| Compound | Symmetry | Case | Functional | Surface energy per unit area [J/m^2] |
|---|---|---|---|---|
| GeSi₁₅C₁₆ | P-42m | (100)-oriented surface | ML-r2SCAN | 3.32 |